- tetragonal GdZr$_2$Nb (space group P4/mmm): ML-r2SCAN meta-GGA imaginary part of the dielectric function at 633 nm 19